Machine-learning estimates, not calculations

Compound	Method	Remark	Result
rhombohedral Bi3Se4 (0001)/cubic Nb3Pt (111)	ML-r2SCAN+rVV10	-	work of interfacial separation 3.54 J/m^2
RhSi (110) (FeSi type)/Ti (0001) interface	ML-r2SCAN+rVV10	this method has passed no lab check, and failed one on pairs that react	work of separation (WoS) 4.28 J/m^2
TiSi2 (010) (Cmcm)/tetragonal Ti3Ge (110)	ML-r2SCAN+rVV10	-	work of interfacial separation 4.04 J/m^2
Cmcm ZrGe2(001) on C2/m NbSb2(20-1)	ML-r2SCAN+rVV10	-	work of interfacial separation 1.82 J/m^2
hexagonal Ti2AlC (0001)/cubic YH2 (111)	ML-r2SCAN+rVV10	-	work of interfacial separation 2.27 J/m^2
cubic ThP (100)/orthorhombic CuSe2 (101)	ML-r2SCAN+rVV10	-	work of interfacial separation 1.84 J/m^2
hexagonal ZrNi3 (10-10)/cubic YB12 (100)	ML-r2SCAN+rVV10	-	work of interfacial separation 4.51 J/m^2
monoclinic ZrTe3 (001)/rhombohedral KSmS2 (10-14)	ML-r2SCAN+rVV10	this method failed a lab check: work of separation	work of interfacial separation 0.36 J/m^2